C3H7CaCl2NO2 (Pna21); ML-r2SCAN+rVV10; average electron effective mass 5 m_0
NaCa₂RhO₄ (#65); ML-r2SCAN meta-GGA; average electron effective mass 1.2 m_0
C₃₄H₂₂N₄O₈ (#2); ML-r2SCAN+rVV10; average electron effective mass 7 m_0
Cu₃FeGaRh₃O₉ (#15); ML-r2SCAN+U+rVV10; average electron effective mass 7 m_0
LiTl(CO)4 (P-43m); ML-r2SCAN meta-GGA; average electron effective mass 2.7 m_0
Ba6Sr2As5Cl (P-1); ML-r2SCAN+rVV10; average electron effective mass 0.6 m_0
CsSc(HAsO₄)₂ (#35); ML-r2SCAN meta-GGA; average electron effective mass 0.5 m_0
BaSrY₄Cu₂O₁₀ (#26); ML-r2SCAN meta-GGA; average electron effective mass 19 m_0
Cu2Sn(SO4)2 (P-1); ML-r2SCAN meta-GGA; average electron effective mass 5 m_0
RaSb₂O₆ (#11); ML-HSE06 with spin-orbit coupling where it matters, over all directions; average electron effective mass 0.4 m_0
Ba₆TaVO₂₁ (#12); ML-r2SCAN meta-GGA; average electron effective mass 4 m_0
AgInY₄S₈ (#2); ML-r2SCAN meta-GGA; average electron effective mass 0.6 m_0
RaAlB₄O₈(OH)·H₂O (#15); ML-r2SCAN meta-GGA; average electron effective mass 0.5 m_0
BaSm₂O₄ (#59); ML-r2SCAN+U; average electron effective mass 0.7 m_0
MnZrSe₃ (#1); ML-r2SCAN+rVV10; average electron effective mass 0.9 m_0
CsSbBr4 (C2/m); ML-r2SCAN+rVV10; average electron effective mass 0.7 m_0